Within ML-r2SCAN+rVV10, La8As3P3Be (#166) is found to have a resistivity–mean free path product along the best axis of 31.8 ×10⁻¹⁶ Ω m².

SrAl2ThO6 (#121) (temp. 300 K) was studied in ML-r2SCAN, where its phonon frequency at which cumulative κ_lat reaches 50% of the total equals 88.3 cm-1.

PtSi3 (Cmmm) was studied in ML-r2SCAN+rVV10, where its ratio of absorption cross-section to particle volume for a small sphere suspended in water at wavelengths of 400 to 700 nm equals 10.3 μm²/μm³.

Fe3Y3In2 (Cmmm) was studied in ML-r2SCAN, where its abs(P(E_F)) equals 8.3 %.

Within ML-r2SCAN, Ni3Y2O6(1 0 3) (#139) (from the bulk band edges) is found to have an electron affinity of 2.48 eV.

Within ML-DD-r2SCANH with spin-orbit coupling, K3GaS3 (P21/c) is found to have a smallest vertical gap relative to the band gap E_g, both from DD-r2SCANH of 0.009 eV.

Sr6Al27Fe2Co19Rh4 (R3m) was studied in ML-r2SCAN, where its F_vib including zero-point energy at 1000 K equals -310 meV per atom.

TaMgZn2Al2 (#164) was studied in ML-r2SCAN, where its interband part of Im ε(ω) at a photon energy of 3 eV equals 19.7.

Within ML-r2SCAN, Cu4Ni3Rh (#129) is found to have a bulk modulus divided by modulus of rigidity of 2.67.

Within ML-r2SCAN+rVV10, Cr2H24C23N2O10 (P21/c) is found to have an energy separation to the next conduction band of 0.00 eV.

Ca3AgTi (#11) was studied in ML-r2SCAN, where its Poisson's ratio σ equals 0.302.

Within ML-r2SCAN+rVV10, Pr3Au3Bi4 (#220) (temp. 300 K) is found to have a phonon frequency at which cumulative κ_lat reaches 50% of the total of 24.9 cm-1.

The Mn_Zn defect in Ca6Zn3Sn3Se4S8 (#8) was studied in ML-HSE06 (remark: further charges may be stable), where its (-/0) charge transition level below the CBM equals 0.19 eV.

Within ML-r2SCAN, Sr4Y3Mg9Zn6 (#186) is found to have an ε_2 at 633 nm of 13.2.

TiCIrAl (#216) was studied in ML-r2SCAN, where its cohesive energy including spin-orbit coupling equals 6.29 eV per atom.

Nd3PdO (#62) was studied in ML-r2SCAN, where its ε_2 at 633 nm equals 14.8.

Zr4GeTe2 (I4/mcm) was studied in ML-r2SCAN, where its spectral width of the hyperbolic regime equals 0.000 eV.

Within ML-r2SCAN, Ti4LiSb (#216) is found to have an RMS Fermi velocity of 1.82 ×10⁵ m/s.

Dy2W3O12 (dysprosium(III) tungstate) (#167) was studied in ML-r2SCAN shifted to the HSE06 gap, where its direct absorption coefficient at 589 nm equals 0.0 per μm.

Li14As4Se21S37 (Pm) was studied in ML-r2SCAN, where its hole polaron effective mass equals 1.93 m0.

Within ML-r2SCAN, AgIr2AuS2O8 (#5) is found to have a Weiss temperature θ_W of -20 K.

CsRbPaNbO6 (#87) was studied in ML-r2SCAN, where its Fröhlich polaron coupling constant for holes equals 4.6.

La2NiAl6Zn4 (#166) was studied in ML-r2SCAN, where its optical reflectivity R at 450 nm equals 57.7 %.

Hf7Co2As2 (#44) was studied in ML-r2SCAN, where its cohesive energy including spin-orbit coupling equals 5.78 eV per atom.

Within ML-r2SCAN + SOC, OH4N2S (#46) is found to have a spin splitting of the valence band of 0.04 meV.

Within ML-r2SCAN, CrIrSiN (P4/nmm) is found to have an avg. Im ε_inter for λ from 800 to 2500 nm of 20.6.

Ca6TeS5 (#12) was studied in ML-r2SCAN+rVV10, where its largest phonon band gap equals 0 cm-1.

Within ML-r2SCAN, NiIr2Si3 (R-3c) is found to have a ρλ along the worst axis of 19.0 ×10⁻¹⁶ Ω m².

Cs2NaErBi2 (#72) was studied in ML-r2SCAN + SOC, where its spin splitting of the valence band equals 0.00 meV.

Within ML-r2SCAN, Pd3RhTe6 (#146) is found to have a luminous transmittance T_lum for a 10 nm thin film of 22.7 %.

Sr5W2N7 (#2) was studied in ML-r2SCAN, where its modulus of elasticity equals 94 GPa.

Na2SnVO(PO4)2 (#62) was studied in ML-r2SCAN+U, where its density-of-states mass m_d* for holes equals 9.6 m0.